Ta (110) on fluorite-structured PbF2 (110) by ML-r2SCAN+rVV10 (remark: this method failed a lab check) -> ideal work of separation 1.8 J/m^2
TiN (001) on rhombohedral trifluoride-structured AlF3 (01−12) by ML-r2SCAN+rVV10 (remark: this method failed a lab check) -> ideal work of separation 0.6 J/m^2
Pd (001) on Al-terminated γ-LiAlO2-structured LiAlO2 (101) by ML-r2SCAN+rVV10 (remark: this method failed a lab check) -> ideal work of separation 1.5 J/m^2
Mo (110) on rhenium trioxide-structured ReO3 (110) by ML-r2SCAN+rVV10 (remark: this method failed a lab check) -> ideal work of separation 2.9 J/m^2
Pt (001) on Al-terminated 211 MAX-structured V2AlC (0001) by ML-r2SCAN+rVV10 (remark: this method failed a lab check) -> ideal work of separation 5.2 J/m^2
Sb (0001) on Al2O3 (100) (β-gallia type) by ML-r2SCAN+rVV10 (remark: this method failed a lab check) -> ideal work of separation 0.3 J/m^2
RuAl (110) on B-type pentoxide-structured Nb2O5 (100) by ML-r2SCAN+rVV10 (remark: this method failed a lab check) -> ideal work of separation 1.5 J/m^2
Sb (0001) on zircon-structured ScPO4 (100) by ML-r2SCAN+rVV10 (remark: this method failed a lab check) -> ideal work of separation 0.3 J/m^2
Pt(001) on NiGe(210) (MnP structure) by ML-r2SCAN+rVV10 (remark: this method failed a lab check) -> ideal work of separation 3.6 J/m^2
NiAl (110) on lithium metasilicate-structured Li2SiO3 (100) by ML-r2SCAN+rVV10 (remark: this method failed a lab check) -> ideal work of separation 0.5 J/m^2
Pt (111) on rock salt-structured HfC (110) by ML-r2SCAN+rVV10 (remark: this method failed a lab check) -> ideal work of separation 5.0 J/m^2
Cd (0001) on orthorhombic perovskite-structured NaTaO3 (120) by ML-r2SCAN+rVV10 (remark: this method failed a lab check) -> ideal work of separation 0.4 J/m^2
RuAl (110) on ruthenium diboride-structured OsB2 (110) by ML-r2SCAN+rVV10 (remark: this method failed a lab check) -> ideal work of separation 4.3 J/m^2
Al3Sc (111) on Zr-terminated aluminium diboride-structured ZrB2 (0001) by ML-r2SCAN+rVV10 (remark: this method failed a lab check) -> ideal work of separation 3.5 J/m^2
Cd(0001) on Ti-ended Ti2SnC(0001) (211 MAX structure) by ML-r2SCAN+rVV10 (remark: this method failed a lab check) -> ideal work of separation 3.0 J/m^2
Ga (010) on Fe2P-structured Pd2Si (10−11) by ML-r2SCAN+rVV10 (remark: this method failed a lab check) -> ideal work of separation 2.3 J/m^2